NbH2/diamond(100) by ML-r2SCAN with HSE06 band edges (remark: this method failed a lab check) → n-type Schottky barrier height 4.2 eV
Mn2Ga5/GaN(000-1) by ML-r2SCAN with HSE06 band edges (remark: this method failed a lab check) → n-type Schottky barrier height 0.7 eV